According to ML-r2SCAN+rVV10, the CuAu(101)–Ta-terminated ε-TaN-type TaN(0001) interface (remark: this method failed a lab check) has an interface separation energy of 4.48 J/m2.
At the ML-r2SCAN+rVV10 level, the CuAu(101)–MoO2(100) interface (remark: this method failed a lab check) shows an interface separation energy of 1.19 J/m2.
At the ML-r2SCAN+rVV10 level, the Ir(111)–ZnF2(100) interface (remark: this method failed a lab check) shows an interface separation energy of 0.68 J/m2.
According to ML-r2SCAN+rVV10, the Ti(0001)–KCl(110) interface (remark: this method failed a lab check) has an interface separation energy of 0.76 J/m2.
At the ML-r2SCAN+rVV10 level, the Sb(0001)–Ti2N(101) interface (remark: this method failed a lab check) shows an interface separation energy of 1.94 J/m2.
At the ML-r2SCAN+rVV10 level, CuAu(101) on Nb-ended NbB2(0001) (aluminium diboride structure) (remark: this method failed a lab check) shows an interface separation energy of 4.06 J/m2.
At the ML-r2SCAN+rVV10 level, the Na(110)–Y2SiO5(001) interface (remark: this method failed a lab check) shows an interface separation energy of 0.71 J/m2.
At the ML-r2SCAN+rVV10 level, the Rh(001)–Ni2B(101) interface (remark: this method failed a lab check) shows an interface separation energy of 4.82 J/m2.
At the ML-r2SCAN+rVV10 level, the Ca(111)–TiN(001) interface (remark: this method failed a lab check) shows an interface separation energy of 1.30 J/m2.
According to ML-r2SCAN+rVV10, the Rh(001)–Mo-terminated Mo2B(001) interface (remark: this method failed a lab check) has an interface separation energy of 6.06 J/m2.
At the ML-r2SCAN+rVV10 level, the Cd(0001)–B-terminated MgB2(0001) interface (remark: this method failed a lab check) shows an interface separation energy of 1.98 J/m2.
At the ML-r2SCAN+rVV10 level, the Pd(111)–V-terminated VB2(0001) interface (remark: this method failed a lab check) shows an interface separation energy of 5.44 J/m2.